A fitted model's guesses for materials that may not exist:

[ML-r2SCAN meta-GGA] Na2ZnAlF7 (sodium zinc aluminum fluoride) [Imma]: electron effective mass = 0.57 electron masses
[ML-r2SCAN meta-GGA] melt-quenched amorphous B18Co69Mo13 (remark: a learned potential made the glass): density = 8.74 g/cm³
[ML-r2SCAN meta-GGA] As2ClO10Pr5 [C2/m] (remark: 4f levels left out): predicted band gap = 3.65 eV
[ML-HSE06 hybrid DFT] NaZnGaO3 (sodium zinc gallium oxide) [Cmc21]: predicted band gap = 3.71 eV